compound	space group	system	theory	remark	result
a-ZnO-GeO2 (molar ratio 75:25)	-	-	ML-r2SCAN+rVV10	a learned potential made the glass	energy of formation -1.63 eV atom⁻¹
Sr4P	#43	-	ML-r2SCAN+rVV10	-	heat of formation -0.58 eV atom⁻¹
Ga3SiCN3	#1	(001) surface	ML-DFT-r2SCAN	-	ionization potential (IP) 5.52 eV
B-terminated NbB2(0001)–Pt(001) interface	-	-	ML-r2SCAN+rVV10	this method failed a lab check	interfacial cleavage energy 4.50 J m⁻²
Ag2VO2(AsO4)	#2	Sr(Ag)	ML-DFT-HSE06	further charges may be stable	(+1/0) donor level above the valence band 2.09 eV
Co2ZnSiS4	#26	(110) surface	ML-DFT-r2SCAN	-	surface energy 0.50 J m⁻²
ordered Ta1.5Nb1.5In	#125	-	ML-DFT-r2SCAN	-	G 50 GPa
LaPtRu9	#194	-	ML-DFT-r2SCAN	-	bulk modulus 241 GPa